The numbers that follow are not calculations or measurements: all are machine-learned estimates of what the specified method would give. Some random noise has been added.

Modelling a single Zr interstitial held at the Be2V complex in diamond-cubic germanium (Fd-3m, #227) with estimated DFT-HSE06, one finds that the attachment energy (one extra neutral interstitial joining a neutral cluster, positive if bound) is 3.4 eV.
Using estimated DFT-HSE06, we find that the binding energy of the complex for neutral defects (positive means attraction) for Cu on a lattice site paired with In on a lattice site (Cu_Ge–In_Ge) in α-Ge is about 0.1 eV.
The binding energy (positive if they attract) (between neutral defects) obtained with estimated DFT-HSE06 for the copper-nitrogen pair (Cu(Si)–N(i)) in diamond cubic Si is 1.4 eV.
The pairing energy for neutral defects (positive = bound) that estimated DFT-HSE06 assigns to the Pd–Na complex (Pd_i–Na_Ge) in α-Ge is about 2.4 eV.
Property: association energy (positive = bound) for neutral pair from neutral constituents; system: Fe on Si's site next to Sr on Ge's site in zinc-blende SiGe (F-43m, an ordered alloy); estimated DFT-HSE06 value: about 1.9 eV.
Within estimated DFT-HSE06, the pairing energy (energy released on pairing) for neutral defects for the Li-Pd pair ($\mathrm{Li_{i}}$–$\mathrm{Pd_{i}}$) in silicon comes to about 0.9 eV.
For Si-I containing an interstitial Zn atom attached to a vacant site bordered by three As in substitutional positions, the estimated DFT-HSE06 interstitial trapping energy (energy before capture minus energy after, neutral charge states throughout) is 4.4 eV.
For a nearest-neighbor Scᵢ–Feᵢ pair in Si, estimated DFT-HSE06 gives the binding energy (positive if they attract) (between neutral defects) as about 1.6 eV.
